Estimated by a model fitted to DFT

We ran ML-r2SCAN+rVV10 on Pa-3 CuS2(110) on Pm-3m MgAu(110) and found that its work of interfacial separation is 1.4 J/m2.

We ran ML-r2SCAN+rVV10 on the Nb2O5(111)–Mg(0001) interface (remark: this method failed a lab check: a work of adhesion's change between two substrates) and found that its work of separation (WoS) is 1.5 J/m2.